All values below are estimates from a machine-learned model of what the named method would give, not calculations or measurements. Some random noise has been added.

For N on the Si sublattice and an interstitial Al atom side by side in Si (Fd-3m), the estimated HSE06 defect binding energy (pair and separate parts all uncharged, positive means bound) is 2.93 eV.
For a film of TiAl(101) on La2SiO5(-101) (X1 oxyorthosilicate structure) with B impurities at 1.2e15 cm⁻² at the interface (remark: not checked against measurements), the relaxed work of separation (impurity left on the energetically preferred surface) expected from estimated r2SCAN is about 0.90 J/m2.
The predicted incremental binding energy (separate cluster and interstitial minus the combined complex, all neutral) for Ni at an interstitial site added to the vacancy-centred Ga4V cluster in silicon, using estimated HSE06, is 1.6 eV.
For reference, the estimated r2SCAN interface segregation energy (lowest-energy interface site minus semiconductor bulk site) for Li on SiGe(110) with the Ru_i defect at the interface (remark: an idealized interface) is about -0.74 eV.
Within the estimated HSE06 approximation, the total binding energy (fully separated minus clustered, neutral charge states throughout) for the dopant-decorated vacancy In2AlV in Si takes the value about 4.7 eV.
Method: estimated HSE06; property: pair stabilization energy (energy saved by combining two neutral defects into a neutral complex); structure: the 1NN complex of one Ti atom in an interstitial position with the Au_i defect in bulk 2H-WSe2; value: 0.6 eV.
Q: What is the estimated HSE06 pair binding energy for Nb on the B sublattice and the N-on-As substitution side by side in BAs (remark: all defects neutral)? A: about 2.9 eV.
The estimated HSE06 value of the binding energy (drop in energy from two distant neutral defects to one neutral pair) for the 1NN complex of the Te-on-O substitution with vanadium at an interstitial site in La2O3 (P-3m1) is about 0.38 eV.
The estimated r2SCAN value of the relaxed interfacial work of separation for Na(110) on rock salt-type TaN(001) with B at 7.8 atoms per nm² where the two meet (remark: not checked against measurements) is 1.4 J/m².
For a pair of adjacent defects in monolayer MoS2 comprising the Re_Mo substitutional defect and an added Pd atom on top of the layer, the estimated HSE06 association energy (energy released on pairing, with all species neutral) is 1.8 eV.
Turning to the Au_i defect at the buried interface of Pt (fcc)-covered Si(110) (remark: an idealized interface), the estimated r2SCAN best-site segregation energy (interface minus semiconductor interior) amounts to -2.8 eV.
Q: What is the estimated HSE06 binding energy (neutral pair relative to its separate neutral parts, positive if bound) for one N atom in place of a host Te atom as a nearest neighbour of the Se_Te substitutional defect in zinc-blende CdTe? A: about 0.38 eV.
The estimated HSE06 pair dissociation energy (energy needed to split the neutral pair into isolated neutral defects) for a single Ni interstitial adjacent to Nb at an interstitial site in SiGe is 1.01 eV.
